Estimates from a network trained on simulations for known or invented materials (not first-principles results).

Sc₂Ba₃P₄ (space group Pnnm, #58), Sc-site Zr (ZrSc), Δμ at the growth limit of lowest defect ΔHf
functional: ML-r2SCAN with HSE06 band edges
remark: further charges may be stable
defect formation energy with EF halfway between the VBM and CBM: 0.0 eV

amorphous silicon-arsenic-selenium (37 at.% Si, 15 at.% As and 48 at.% Se)
functional: ML-r2SCAN+rVV10
remark: a learned potential made the glass
modulus of elasticity: 22 GPa

VNaP₂Se₆ (space group C2, #5)
functional: ML-r2SCAN+rVV10 and HSE06
high-frequency relative permittivity: 6.5

Hf₅Sn₃/diamond (111) stack
functional: ML-r2SCAN
interfacial energy per unit area (γ_int): 2.8 J/m²

Hg₂Cu₉BeS₁₂ (space group I4̄2m, #121), neutral S-site vacancy (VS), S-rich regime
functional: ML-r2SCAN
defect formation enthalpy ΔHf: 0.8 eV

MgCsBr₃ (space group Pm3̄m, #221)
functional: ML-GW (G0W0@r2SCAN)
predicted band gap Eg: 5.7 eV

Ni₅Ga₃/Si (111) stack, with interfacial Se
functional: ML-r2SCAN with HSE06 band edges
remark: this method failed a lab check
barrier height ΦBn: 0.4 eV

SiO₂/HfO₂ (amorphous, oxide dipole layer with P/Nb = 50/50)
functional: ML-r2SCAN
remark: a learned potential made the glass; this method failed a lab check; the HfO2 is largely crystalline
ΔVT: -0.39 V

amorphous titanium-hafnium-zirconium alloy (38 at.% Ti, 33 at.% Hf and 29 at.% Zr)
functional: ML-r2SCAN
remark: a learned potential made the glass; the modulus is about 15% above a fully relaxed glass's
modulus of elasticity: 75 GPa

Pd₂SBr₂ (space group I4₁/amd, #141)
functional: ML-HSE06
predicted band gap Eg: 2.0 eV

B2 VTc (111)/X₁-La₂SiO₅ (010)
functional: ML-r2SCAN+rVV10 with HSE06 band edges
remark: this method failed a lab check
barrier height ΦBn: 2.1 eV

CoYRbS₃ (space group Cmcm, #63)
functional: ML-r2SCAN+rVV10
shear elastic modulus: 21 GPa